# Output of a DFT surrogate for known or invented materials (not first-principles results)

We ran ML-HSE06 + spin-orbit coupling on GaAs0.3125P0.6875/AlP0.8125Sb0.1875 on AlP0.625Sb0.375(001) (remark: this method failed a lab check) and found that its band offset CBM(AlP0.8125Sb0.1875) − CBM(GaAs0.3125P0.6875) is -0.30 eV.

When the (100) surface of Nb3InAs3Pb3O2 (space group I4/mmm) is calculated with ML-r²SCAN, the surface energy σ is 0.60 J m-2.